# Properties predicted by machine learning for real and hypothetical materials (not calculations)

Pd2Ag (space group Pnma) was studied in ML-r2SCAN meta-GGA (remark: without LO-TO splitting), where its highest optical phonon frequency at Γ equals 212 1/cm. CdZn₂Te₃ (space group Cc) was studied in ML-r²SCAN+rVV10 (remark: without LO-TO splitting), where its highest optical phonon frequency at Γ equals 186 1/cm. Ba₃Fe₂Si₄S₁₄ (space group C2) was studied in ML-r²SCAN+U (remark: without LO-TO splitting), where its highest optical phonon frequency at Γ equals 586 1/cm. InSi₃N₅ (space group Pnma) was studied in ML-r2SCAN meta-GGA (remark: without LO-TO splitting), where its highest optical phonon frequency at Γ equals 1179 1/cm. Within ML-r²SCAN+rVV10, Be5Te4Se (space group R3m) (remark: without LO-TO splitting) is found to have a highest optical phonon frequency at Γ of 571 1/cm. Within ML-r2SCAN meta-GGA, SrSn(PO₄)₂ (space group C2/c) (remark: without LO-TO splitting) is found to have a highest optical phonon frequency at Γ of 1203 1/cm. Within ML-r2SCAN meta-GGA, ScY₁₆N₁₇ (space group Cmc2₁) (remark: without LO-TO splitting) is found to have a highest optical phonon frequency at Γ of 621 1/cm. BaZrTa₃InO₁₁ (space group C2/m) was studied in ML-r2SCAN meta-GGA (remark: without LO-TO splitting), where its highest optical phonon frequency at Γ equals 919 1/cm. Tl₂ReCl₅F (space group I4mm) was studied in ML-r²SCAN+rVV10 (remark: without LO-TO splitting), where its highest optical phonon frequency at Γ equals 513 1/cm. Within ML-r²SCAN+rVV10, Ag₂BiS₄ (space group I4̄2m) (remark: without LO-TO splitting) is found to have a highest optical phonon frequency at Γ of 344 1/cm. Ag₂Sb₂Pb₂Se₃S₃ (space group P2₁/c) was studied in ML-r2SCAN meta-GGA (remark: without LO-TO splitting), where its highest optical phonon frequency at Γ equals 279 1/cm. InGaO₃ (space group Pnma) was studied in ML-r2SCAN meta-GGA (remark: without LO-TO splitting), where its highest optical phonon frequency at Γ equals 680 1/cm. Within ML-r2SCAN meta-GGA, Mg₂SnSiP₄ (space group I4̄) (remark: without LO-TO splitting) is found to have a highest optical phonon frequency at Γ of 448 1/cm. dipotassium diselenide (space group I4/mcm) was studied in ML-r²SCAN+rVV10 (remark: without LO-TO splitting), where its highest optical phonon frequency at Γ equals 247 1/cm. Within ML-r²SCAN+U, Ba4V6Cu2O21 (space group P21) (remark: without LO-TO splitting) is found to have a highest optical phonon frequency at Γ of 968 1/cm. Within ML-r²SCANh, Ba₅Pa₂O₁₀ (space group Cmmm) (remark: without LO-TO splitting) is found to have a highest optical phonon frequency at Γ of 703 1/cm.